Estimates, from a fitted model

Columns: ML-estimated band gap [electronvolts]; ML-estimated bulk modulus [gigapascals]
Ge0.37Pb0.9Se0.63S0.1: 0.60, 40
In0.98Ga0.02Sb: 0.21, 47
Zn2PI: 2.60, 48
CsCa2BBr2O3: 6.41, 29
CdGa6Pb5S15: 2.37, 38
MnSn0.92Ti0.08O3: 2.91, 170
CsCe2CuS4: 1.80, 43
Lu0.71La0.29VO4: 3.48, 130
Ti4Y2O11: 3.39, 160
BaMg6In6Se16: 2.23, 38
KBiTe2S6: 1.56, 23
SiO1.92Br0.08: 7.88, 52
K2In3Cu0.85Ag0.15Se6: 1.60, 27
TlCd2Se2: 1.37, 35
Bi1.19Te3Sb0.81: 0.15, 38
Cd0.99Mg0.01Se: 1.80, 52